Machine-learning estimates, not calculations

According to estimated r2SCAN+rVV10, β-MoTe2(001) on orthorhombic Ca2Ge(100) (remark: this method failed a lab check: work of separation) has a work of separation of 0.77 J/m².
According to estimated r2SCAN+rVV10, cubic TiW(110) [bcc (110)] on Cu3Au-type HfIr3(110) has a work of separation of 5.95 J/m².